Surrogate-model predictions

crystal  functional  remark  work of separation [J/m²]
orthorhombic SrNbO3 (010)/cubic SrO (100)  ML-estimated r2SCAN+rVV10  this method failed a lab check: work of separation  1.48